Machine-learning estimates, not calculations

crystal  space group  case  method  remark  result
CaF2  -  N interstitial in the +3 charge state, fluorite-type  ML-predicted r2SCAN  -  migration barrier 0.85 eV
m-ZrO2  -  nearest-neighbor pair of In substituting for Zr and Cl substituting for O  ML-HSE06  shallow levels aren't counted  charge transition level (+4/+2) below the conduction band minimum 4.77 eV
SiGe, ordered as zinc blende (the real alloy is random)  -  nearest-neighbor pair of Sn on the Ge site and substitutional Al on the Ge sublattice  estimated HSE06  -  E_B (neutral) 0 eV
monoclinic HfO2  P21/c  La on Hf's site next to Re on Hf's site  estimated HSE06  shallow levels aren't counted  transition level above valence band (+1/0) 2.8 eV
crystalline InGaZnO4, with Ga and Zn ordered in rows  -  Ge_Ga-Mg_Zn pair  estimated HSE06  -  Fermi-level-dependent binding energy at the conduction band's bottom 0 eV
wurtzite AlN  -  P interstitial in charge state +5  ML-estimated r2SCAN  -  migration energy 3.05 eV
CoSi2  Fm-3m  Li_Co–V_Co complex, fluorite-type  estimated r2SCAN  -  migration barrier 2.77 eV
4H-SiC  -  Bi-on-Si substitution directly beside Al on the C sublattice  ML-HSE06  shallow levels aren't counted  +1/0 level, VBM-referenced 0.98 eV